Surrogate-model predictions

compound; method; remark; work of separation [J/m²]
SrAgP(10-10) on CuCrO2(1-102); estimated r2SCAN+rVV10; -; 0.8
Nb2Se(100) on TaRu(101); estimated r2SCAN+rVV10; -; 2.9
Li(110) on cubic BN(100); estimated r2SCAN+rVV10; this method failed a lab check: work of separation; 2.6
YPo(100) on Ag(100); estimated r2SCAN+rVV10; -; 1.3
P-3m1 BaMg2P2(0001) on Pnma GeS(001); estimated r2SCAN+rVV10; -; 0.4
Al(001) deposited on TaN(11−20) (ε-TaN type); estimated r2SCAN+rVV10; this method has passed no lab check, and failed one on pairs that react; 2.1
P63/mmc Ta2GaC(0001) on P63/mcm Y5Ge3(0001); estimated r2SCAN+rVV10; -; 3.3
Pd4S(100) on Ti2O3(01-12); estimated r2SCAN+rVV10; -; 2.5
NiS(11-20) on ZrB12(110); estimated r2SCAN+rVV10; -; 2.3
PtSi(101) on FePt(100); estimated r2SCAN+rVV10; -; 3.9
RuAl(110) on Na2PtO2(011); estimated r2SCAN+rVV10; this method failed a lab check: work of separation; 0.8
K2S(111) on RuAs2(010); estimated r2SCAN+rVV10; -; 0.3